# A fitted model's guesses for known or invented materials

ML-r2SCAN meta-GGA gives the (111) surface of Hf [Fm-3m] an energy of hydrogen adsorption with the regularized-restored SCAN (r²SCAN) functional of -1.2 eV.
an ML model of the study of adsorption in HSE06+D4 (starting from r2SCAN's structures) gives the (0001) MgPd surface [R3̄, no. 148] an adsorption energy of oxygen from HSE06 with the D4 dispersion correction of -0.3 eV.
an ML model of the study of adsorption in HSE06+D4 (starting from r2SCAN's structures) predicts that the (010) surface of Bi2Mg2O5 [Cc] has an adsorption energy of fluorine from HSE06 with the D4 dispersion correction of 0.3 eV.
ML-BEEF-vdW, on RPBE's structures predicts that the (001) Sn₂Fe₂Zr surface [I4/mmm, no. 139] has a ΔE_ads of H* (DFT, BEEF-vdW) of 0.1 eV.
ML-RPBE predicts that the (210) surface of Ba6TiGe4MoPd3 [Pnma] has an energy of hydrogen adsorption with the revised Perdew–Burke–Ernzerhof (RPBE) functional of -0.5 eV.
an ML model of the study of adsorption in HSE06+D4 (starting from r2SCAN's structures) gives the (101̄4) TiLaAsO surface [R3̄m, no. 166] an adsorption energy of oxygen from HSE06 with the D4 dispersion correction of -2.1 eV.
ML-r2SCAN meta-GGA gives the (001) surface of Pa2SnSi3 [Imm2] a *NH₃ adsorption energy ΔE from r2SCAN of -0.6 eV.
ML-r2SCAN meta-GGA predicts that the (001) surface of Ga2SnAs [Pmmn] has a *CO adsorption energy ΔE from r2SCAN of -0.2 eV.
an ML model of the study of adsorption in HSE06+D4 (starting from r2SCAN's structures) gives the (331) surface of SiC [Fm-3m] an adsorption energy of hydrogen from HSE06 with the D4 dispersion correction of -0.9 eV.
an ML model of the study of adsorption in HSE06+D4 (starting from r2SCAN's structures) gives the (001) GaFe₃Mn surface [P2₁/m, no. 11] a COOH adsorption energy (HSE06+D4) of -1.6 eV.
ML-r2SCAN meta-GGA gives the (101) In₂GeS surface [I4̄2d, no. 122] an energy of sulfur adsorption with the regularized-restored SCAN (r²SCAN) functional of -0.6 eV.
an ML model of the study of adsorption in HSE06 (starting from r2SCAN+rVV10's structures) gives the (011̄8) Ta₄CaC₅ surface [R3̄m, no. 166] an adsorption energy E_ads of CO calculated with the HSE06 hybrid functional of -1.3 eV.